Learned estimates of DFT results (not first-principles results)

ML-r²SCAN+rVV10 with HSE06 band edges run on La(001) on NaCl(001) (rock salt structure) finished: electron barrier = 1.3 eV
an ML model of a dielectric-dependent hybrid+SOC run on interface of PbSn0.5Ti0.5O3 with KTa0.5Sb0.5O3 (substrate: LaScO3(001)) (remark: this method failed a lab check) finished: electron barrier from the first layer into the second = 0.4 eV
ML-DFT (r2SCAN) run on CuTmS2 (space group Pnma), (010) surface (remark: 4f levels left out) finished: ionization energy = 5.5 eV
ML-r²SCAN+rVV10 run on FrSb3I8F4 (space group P4/mmm), (110) surface finished: ionization energy = 6.0 eV
an ML model of a dielectric-dependent hybrid+SOC run on interface of KNbO3 with BaZrO3 (substrate: BaHf0.75Ge0.25O3(001)) (remark: this method failed a lab check) finished: electron barrier from the first layer into the second = 2.0 eV
ML-DFT (r2SCAN) run on Be in Ni at 650 K finished: free energy of segregation to grain boundaries = -0.4 eV
ML-DFT (r2SCAN) run on YTiIr (space group R-3) finished: phonon-limited resistivity at 300 K = 136 μΩ cm
ML-DFT (r2SCAN) run on Ba2CdAsP (space group Cmc21), at 300 K finished: isotopically pure lattice thermal conductivity = 1.7 W/(m K)
ML-DFT (r2SCAN) run on In2Ba3P4 (space group C2/c) finished: static permittivity = 20
ML-DFT (r2SCAN) run on Sn7Ra16GeO32 (space group C2/m), (20-1) surface finished: ionization energy = 3.5 eV
ML-DFT (r2SCAN) run on MgGe6Ir5Rh2 (space group Cmmm) finished: energy of formation = -0.4 eV/atom
ML-DFT (r2SCAN) run on PtSb (space group P6_3/mmc), (10-11) surface finished: surface energy = 0.7 J/m2
ML-hybrid DFT (HSE06) run on Li3BO3 (space group P2_1/c), molybdenum substituting for lithium (Mo_Li) (remark: further charges may be stable) finished: transition level above valence band (+1/0) = 4.5 eV
ML-r²SCAN+rVV10 run on amorphous Si58B32Al5Ca5 oxide (remark: a learned potential made the glass) finished: density = 2.2 g/cm³
ML-r²SCAN+rVV10 run on PuBr3-type DyCl3(010) with a rock-salt ThP(100) overlayer (remark: this method failed a lab check) finished: work of separation = 0.4 J/m²
an ML model of a dielectric-dependent hybrid+SOC run on interface of β-Al0.25In0.25Ga1.5O3 with β-(In0.125Ga0.875)2O3 (substrate: β-Al1.25In0.25Ga0.5O3(010)) (remark: this method failed a lab check) finished: hole barrier from the first layer into the second = 0.0 eV